# Output of a DFT surrogate for possibly hypothetical materials (not calculations)

- BaSr2Fe2Ni6O23 (I4/mmm): ML-r2SCAN+U slope of ln(magnetic moment) vs. ln(volume) 0.43